These calculated values have been blurred a little, so none is exact

monoclinic HfO2 in P21/c, (Sr_{Hf}–La_{Hf}) defect complex / approximate HSE (remark: the host may rearrange around La_Hf–Sr_Hf(-1); the host may rearrange around Sr_Hf(0)) / association energy (positive if bound) for (La_{Hf}–Sr_{Hf})^{-1} from La_{Hf}^{-1} + Sr_{Hf}^{0}: 0.53 eV
4H-SiC in P63mc, Cl on C's site next to interstitial N / approximate HSE (remark: N_i can rearrange into a lower defect) / association energy (positive if bound) for (Cl_{C}–N_{i})^{0} from Cl_{C}^{+1} + N_{i}^{-1}: 2.76 eV
diamond cubic Si in Fd-3m, (Ni_{i}–B_{Si}) defect complex / approximate HSE / association energy (positive if bound) for (B_{Si}–Ni_{i})^{-1} from B_{Si}^{-1} + Ni_{i}^{0}: -0.15 eV